Learned estimates of DFT results for real and hypothetical materials

Calculations on O3S [#44] with ML-r²SCAN+rVV10 yield a heat of formation of -1.0 eV atom⁻¹.

Calculations on Sc8Co2Al [#12] with ML-DFT-PBEsol yield an electron-phonon resistivity at 300 K of 163 μΩ cm.

With ML-DFT-r2SCAN, we obtain for Zr3Sc4V6AuC10 [#166] an unscreened plasma frequency of 2.2 eV.

With ML-DFT-r2SCAN, we obtain for Ba2Sn8Bi [P-1] a heat of formation of -0.3 eV atom⁻¹.

Calculations on Ba3Ta2Ni3RuAu [#6] with ML-DFT-r2SCAN yield an unscreened plasma frequency of 2.4 eV.

With ML-r²SCAN with hybrid band edges, we obtain for a film of amorphous Si0.6Zn0.4O1.6 on Ge (remark: a learned potential made the glass; this method failed a lab check) a conduction band discontinuity (Si0.6Zn0.4O1.6 relative to Ge) of 2.6 eV.

Calculations on ordered AlAs0.5Sb0.5 [#115] with ML-r²SCAN and r²SCAN+rVV10 yield a clamped-ion dielectric permittivity ε(∞) of 10.

With ML-DFT-HSE06, we obtain for Mg6Co2In [#71] a predicted band gap of 0.0 eV.

Calculations on the Pb(100)/1L-ZrS3 contact with ML-r²SCAN+rVV10 with HSE06 band edges (remark: this method failed a lab check) yield a Schottky barrier to the conduction band of 0.1 eV.

With ML-r²SCAN+rVV10, we obtain for P63/mmc Ti3AlC2(0001) on I4mm BaSrTi2O6(110) [perovskite (100)] (remark: this method failed a lab check) an interfacial work of separation of 3.2 J/m2.

With ML-DFT-r2SCAN, we obtain for Ni2Be2Ga [I4/mmm] an unscreened plasma frequency of 6.4 eV.

Calculations on Mg2Cd3Ag6 [P-1] with ML-DFT-r2SCAN yield a shear modulus μ of 24 GPa.

With ML-r²SCAN+rVV10 with HSE06 band edges, we obtain for the Td-WTe2/1L-MoSi2N4 contact (remark: this method failed a lab check) a Schottky barrier to the conduction band of 0.9 eV.

With ML-r²SCAN+rVV10, we obtain for rhombohedral SbI3(0001) with an α-GaGeTe(0001) overlayer (remark: this method failed a lab check) an interfacial work of separation of 0.2 J/m2.

With ML-r²SCAN+rVV10, we obtain for the TaS2/1L-MoTe2 contact an ideal work of separation (unrelaxed) of 0.4 J/m2.

Calculations on scandium dissolved at low concentration in Zr [#194] with ML-DFT-r2SCAN yield an E_sol relative to the pure solute element of 0.0 eV.